Machine-learning estimates for possibly hypothetical materials.

Task: estimate the ML-r2SCAN result for InCu₂Ge₃BiO₁₀ in No. 164 (calculated at 300 K).
Answer: v_median of heat-carrying phonons 2.12 km/s

Q: What does ML-r²SCAN+rVV10 give for Zn3Ni7 in C2/m?
A: The magnitude of the spin polarisation P at the Fermi energy is 46.5 %.

Q: What does ML-r²SCAN+rVV10 give for K₉Rb₆Ce₅Bi₁₅S₄₀ in No. 166?
A: The F_vib(200 K) is -3.2 meV atom⁻¹.

Q: What does ML-r2SCAN give for In8As7N in F-43m?
A: The max. phononic bandgap width is 118 cm⁻¹.